# Predictions of a model fitted to DFT

Calculations on the (112) surface of Zr4TiC5 (I4/mmm) with ML-DFT-r2SCAN yield a surface energy of 1.98 J/m2.
With ML-r²SCAN with HSE06 band edges, we obtain for the YSe/InAlAs2(110) interface (remark: this method failed a lab check) an electron barrier of 0.59 eV.
Calculations on the (221) surface of Ba4Mn2TaSbO11F (Cm) with ML-DFT-r2SCAN yield a surface energy of 0.98 J/m2.
With ML-DFT-r2SCAN, we obtain for GaInO5Sr2 (Cmc2_1, No. 36) a static dielectric constant of 12.8.
With ML-DFT-r2SCAN, we obtain for Fe0.58B0.28Ti0.14 glass (remark: a learned potential made the glass) a density of 6.62 g/cm³.
Calculations on C on As's site in FeAs4 (C2221) with ML-DFT-HSE06 (remark: further charges may be stable) yield a transition level above valence band (0/-1) of 0.74 eV.
Calculations on RhRuTe2 (R-3m) with ML-DFT-HSE06 yield a predicted band gap of 0.00 eV.
With ML-DFT-r2SCAN, we obtain for Mg3Mn2P4 (Pmmn, No. 59) a predicted band gap of 0.00 eV.
Calculations on the (041) surface of La4LiNiO8 (Cmmm, No. 65) with ML-DFT-r2SCAN yield a surface energy of 1.08 J/m2.
With ML-r²SCAN+D3, we obtain for Ga0.41Se0.34S0.17Si0.08 glass (remark: a learned potential made the glass) a formation energy of -0.58 eV/atom.
With ML-r²SCAN+rVV10, we obtain for Sn0.66Zn0.27Ga0.07O1.7 glass (remark: a learned potential made the glass) a density of 6.34 g/cm³.
With ML-DFT-r2SCAN, we obtain for Ba2AuN (R3m) a hole mass of 3.10 m_e.